Machine-learning estimates for possibly hypothetical materials (not simulated directly)

At the ML-DFT-r2SCAN level, Ti4FeSi3 (I4/mcm) shows a largest spin magnetic moment in an atom-centered sphere of 2.35 μB. At the ML-DFT-r2SCAN level, Na6Al3SnGeBi2Sb3 (R3m) shows an in-plane (ab) hole effective mass of 0.43 m_0. According to ML-r2SCAN+rVV10 shifted to the HSE06 gap, P6H8N2O2 (P21/c) has a direct absorption coefficient at 589 nm of 0.0 per μm. At the ML-DFT-r2SCAN level, HfAl3Ga2 (Pmc21) shows a mean atomic volume of 16.9 Å³ per atom. According to ML-r2SCAN with HSE06 band edges, a Sr-site vacancy in Sr2MgNi8O10 (P1) (in the growth that favours it most) (remark: further charges may be stable) has an E_form at the VBM (q = +1) of 2.20 eV. At the ML-DFT-r2SCAN level, BaSn (Cmcm) shows a ΘD from the first moment of the phonon DOS of 157 K. At the ML-r2SCAN+rVV10 level, Ag2OsBr2Cl4 (Fmmm) shows a ΔE to next VB (same spin) of 0.225 eV. According to ML-DFT-r2SCAN, NdVTe4 (I41/amd) has a frequency of the strongest IR mode of 229 cm-1.